Neural-network predictions:

Q: What does ML-HSE06 + SOC give for the GaAs/InAs1−xSbx (x = 0.4375) heterojunction grown on In0.875Ga0.125As(001) (remark: this method failed a lab check)?
A: The hole barrier from the first layer into the second is -0.25 eV.

Q: What does ML-DFT (r2SCAN) give for W2Rh9Cu (P4/mmm)?
A: The predicted band gap is 0.00 eV.